Learned estimates of DFT results for known or invented materials (not calculations).

Calculations on SnO [Fm-3m] with ML-r2SCAN+U yield a resistivity–mean free path product (ρλ) of 66 ×10⁻¹⁶ Ω m².

Calculations on PtCu [#221] with ML-DFT (r2SCAN) yield a resistivity–mean free path product (ρλ) of 6.8 ×10⁻¹⁶ Ω m².

With ML-DFT (r2SCAN), we obtain for Ru4LaP4 [#123] a resistivity–mean free path product (ρλ) of 18.8 ×10⁻¹⁶ Ω m².

With ML-DFT (r2SCAN), we obtain for Ga3AlZr12Mg6Si9 [#2] a resistivity–mean free path product (ρλ) of 34.3 ×10⁻¹⁶ Ω m².